ML estimates for real and hypothetical materials.

When Pd5B2 on InGaP2(001) is calculated with ML-r2SCAN with HSE06 band edges (remark: this method failed a lab check), the ΦBn is 0.9 eV.

When La2Mg5MnS9 [P1, #1] is calculated with ML-r2SCAN+rVV10 and HSE06, the static relative permittivity is 17.

We ran an ML model of a dielectric-dependent hybrid + spin-orbit coupling on the interface of β-Ga2O3 with β-AlInxGa1−xO3 (x = 0.25), coherently strained to (001)-oriented β-Al1.5In0.25Ga0.25O3 (remark: this method failed a lab check) and found that its valence band offset of β-Ga2O3 with respect to β-AlIn0.25Ga0.75O3 is 0.1 eV.

When the Cu3Au (111)–SnSe monolayer interface is calculated with ML-r2SCAN+rVV10, the unrelaxed work of adhesion is 1.0 J m-2.

When ThH4CsN3 [Pnma, #62] is calculated with ML-r2SCAN+rVV10, the bulk elastic modulus is 33 GPa.

We ran ML-r2SCAN+rVV10 on PbIn2Br4 [C2/m, #12] and found that its bulk elastic modulus is 16 GPa.

When the (11-3) surface of Ca3WO6 [P21/c] is calculated with ML-r2SCAN+U, the E_vac − E_VBM is 5.8 eV.

When Cs4UWBr8O4 [P21/c] is calculated with ML-r²SCAN, the bulk elastic modulus is 12 GPa.

When BiInZr2S6 [R3, #146] (temperature: 300) is calculated with ML-r2SCAN+rVV10, the r2SCAN-BTE orientationally averaged lattice thermal conductivity at 300 K in the isotopically pure limit is 1.2 W m-1 K-1.

We ran ML-r²SCAN on a RbMg4P3(10-11) slab [R-3m, #166] and found that its E_vac − E_VBM is 3.3 eV.

We ran ML-r²SCAN on a Tl3Ir gate electrode on a-HfO2, interfacial oxygen 4.5 nm⁻² (remark: a learned potential made the glass; this method failed a lab check) and found that its metal gate effective work function is 4.8 eV.

We ran ML-GGA-PBEsol on ScMg2Pt [Cmcm, #63] and found that its shear elastic modulus is 29 GPa.

We ran ML-r2SCAN+U on Ba6V2Co3P3O23 [C2/m, #12] and found that its shear elastic modulus is 34 GPa.

We ran ML-r2SCAN with HSE06 band edges on interstitial H in LaTa3O9 [C2/m] (in the growth that favours it most) (remark: further charges may be stable) and found that its formation energy (EF = Eg/2) is -0.5 eV.

When iron at the boron position (Fe_B) in BaHf(BO3)2 [R-3c, #167] (in the growth environment that most promotes this defect) is calculated with ML-r2SCAN with HSE06 band edges (remark: further charges may be stable), the formation energy (EF = Eg/2) is 1.0 eV.

We ran ML-r2SCAN+rVV10 on GaAs (110) on K3P (0001) (remark: this method failed a lab check) and found that its ideal work of separation (W_sep) is 0.4 J m-2.

We ran ML-r²SCAN on TaMo2B2 [P4/mbm, #127] and found that its predicted band gap is 0.0 eV.

When LiBa2SiO4F [P2_1/m, #11] is calculated with ML-r²SCAN, the static relative permittivity is 14.

When fluorine at the tellurium position (F_Te) in AlGeTe [R-3m, #166] is calculated with ML-r2SCAN+rVV10 with HSE06 band edges (remark: further charges may be stable), the ε(+/0) − Ev is 0.3 eV.

When Re (0001) in contact with B-type pentoxide-type Ta2O5 (100) is calculated with ML-r2SCAN+rVV10 (remark: this method failed a lab check), the separation work is 1.4 J m-2.

When an amorphous SiO2–HfO2 dielectric stack incorporating a layer of La–Sr–O with cation fractions of 50% La and 50% Sr is calculated with ML-r²SCAN (remark: a learned potential made the glass; this method failed a lab check; the HfO2 is largely crystalline), the Vth change is -0.96 V.

We ran ML-r2SCAN+rVV10 on ordered ZnTe0.25Se0.75 [P-4m2, #115] and found that its shear elastic modulus is 28 GPa.

When monolayer MoSSe (Se side down) on Ta2Se is calculated with ML-r2SCAN+rVV10 with HSE06 band edges (remark: this method failed a lab check), the ΦBn is 0.4 eV.

When a Ca2Pd2Ge(111) slab [Fdd2, #43] is calculated with ML-r²SCAN, the γ_surf is 0.9 J m-2.

When BaSr2Gd2N4 [Cm] is calculated with ML-r2SCANh, the clamped-ion dielectric permittivity ε(∞) is 6.3.

When a crystalline ZrNiC2 gate electrode on a-Al2O3, interfacial oxygen 7 nm⁻² is calculated with ML-r²SCAN (remark: a learned potential made the glass), the unrelaxed W_sep is 2.0 J m-2.

When Zr2FeCu [Fm-3m, #225] is calculated with ML-r²SCAN, the plasma frequency ωp is 4.4 eV.

We ran ML-r2SCAN+rVV10 on AgMg (110) in contact with rock salt-type TaC (110) (remark: this method failed a lab check) and found that its separation work is 2.9 J m-2.

When BTiTaO6 [Pna2_1, #33] is calculated with ML-r²SCAN, the clamped-ion dielectric permittivity ε(∞) is 5.2.

We ran ML-r²SCAN on CaGa2N2 [R-3m, #166] and found that its hole effective mass is 0.4 m_0.

We ran ML-r²SCAN on V4AgMg4 [I4/mmm, #139] and found that its plasma frequency ωp is 3.0 eV.

When cobalt dititanate [Cmcm, #63] is calculated with ML-HSE, the clamped-ion dielectric permittivity ε(∞) is 4.8.